Estimates for ideal, clean interfaces

Within ML-estimated r2SCAN+rVV10, lithium(110)/zirconium diboride (11-20) is found to have an interfacial work of separation of 2.47 J/m2.